Neural-network predictions for known or invented materials (not first-principles results)

Formula & Symmetry & System & Method & Remark & Result \\
\hline
orthorhombic Cr$_{2}$B$_{9}$P$_{13}$ & No. 20 & - & ML-r²SCAN & - & shear modulus μ 144 GPa \\
Fr14Cd2O9 & P-3 & F on O's site & ML-r²SCAN with HSE06 band edges & further charges may be stable & (0/+) charge transition level above the VBM 1.9 eV \\
amorphous Ni72Ir28 oxynitride with 48% N & - & - & ML-r²SCAN with HSE06's shift & a learned potential made the glass; this method failed a lab check & estimated optical band gap (Tauc) 2.8 eV \\
hexagonal LaKO$_{2}$ & No. 188 & - & ML-r²SCAN+U & - & valence-band hole effective mass 4 m0 \\
monoclinic WAlAuO$_{6}$ & No. 13 & - & ML-r²SCAN & - & formation energy per atom -1.9 eV per atom \\
orthorhombic HfIn$_{2}$O$_{5}$ & No. 63 & Cl at the O position (Cl$_{\mathrm{O}}$) & ML-r²SCAN with HSE06 band edges & further charges may be stable & (0/+) charge transition level above the VBM 3.8 eV \\
monoclinic ZrSc$_{2}$O$_{5}$(11-1) surface & No. 15 & - & ML-r²SCAN+rVV10 & - & surface energy 1.4 J m⁻² \\
orthorhombic V$_{24}$Ti$_{3}$Zr$_{4}$Mg$_{2}$N$_{3}$ & No. 38 & - & ML-r²SCAN & - & compression modulus 140 GPa \\
Pt$_{3}$Sn(111) on a Ta-terminated tungsten carbide-structured TaN(10−11) substrate & - & - & ML-r²SCAN+rVV10 & this method failed a lab check & work of separation 4.4 J m⁻² \\
Sr3ZnNb2O9 & P1 & neutral Sr vacancy, Sr-rich & ML-r²SCAN & - & energy of formation 9.2 eV \\
SiAsSeS glass (atomic ratio Si:As:Se:S = 8:46:31:15) & - & - & ML-r²SCAN+D3 & a learned potential made the glass & form. energy -0.1 eV per atom \\
orthorhombic IrSr$_{2}$Si$_{3}$ & No. 69 & - & ML-r²SCAN & - & compression modulus 75 GPa \\
Ti4WC5 & Cmm2 & - & ML-r²SCAN & - & compression modulus 289 GPa \\
Ag(110)/Zn$_{2}$V$_{2}$O$_{7}$(021) interface & - & - & ML-r²SCAN+rVV10 & this method failed a lab check & work of separation 0.8 J m⁻² \\
monoclinic OS & No. 12 & - & ML-r²SCAN+rVV10 & - & m$_{e}$* 1.1 m0 \\
ZrZn contact on ZnO(0001) & - & - & ML-r²SCAN with HSE06 band edges & this method failed a lab check & Schottky barrier to the conduction band -0.7 eV \\